# Properties predicted by machine learning for known or invented materials (not first-principles results)

Compound & Space group & Theory & Result \\
\hline
Y$_2$RuGaC & P$\bar{3}$1m & ML-DFT-r2SCAN & bulk modulus −V(∂P/∂V) 104 GPa \\
ZnCeO2S & P4mm & ML-DFT-r2SCAN & VB1–VB2 splitting in the spin channel of the VBM 0.011 eV \\